{"compound": "rhombohedral tantalum copper gold carbide Ta8CuAuC6", "space_group": "No. 160", "method": "ML-DFT (r2SCAN)", "negative ratio of transverse to axial strain": 0.283}